Wherever a method is named below, the value is a machine-learned estimate of what it would give, not a calculation or measurement. Some random noise has been added.

ML-r2SCAN puts the best-site segregation energy for an extra S atom between lattice sites at the boundary between SiGe(001) and a film of Ru (remark: an idealized interface) at about -3.73 eV.
Within the ML-r2SCAN approximation, the segregation energy per dopant atom for one Li atom in an interstitial position at the interface between HfW2 and Si(110) (remark: an idealized interface) takes the value -0.1 eV.
Turning to the Hf interstitial at the buried interface of Ga-covered SiGe(001) (remark: an idealized interface), the ML-r2SCAN segregation energy per dopant atom amounts to -2.94 eV.
Going by ML-r2SCAN, the energy of segregation (dopant at the optimal interface site minus dopant in the semiconductor) for the Al/SiGe(001) heterointerface hosting a single B atom replacing Si (remark: an idealized interface) should be about -0.14 eV.
Note on Sb on a host lattice site at the buried interface of CaGe-covered Ge(110) (remark: an idealized interface): best-site segregation energy (interface minus semiconductor interior) with ML-r2SCAN is -0.9 eV.
Modelling substitutional Mg on the Si site at the plane of contact between Ni3Si and SiGe(001) (remark: an idealized interface) with ML-r2SCAN, one finds that the bulk-to-interface segregation energy is -1.77 eV.
System: the Te-on-Si substitution at the junction of Cd and Si(001) (remark: an idealized interface); functional: ML-r2SCAN; dopant segregation energy (positive if the dopant prefers the semiconductor interior to every interface site): about -2.21 eV.
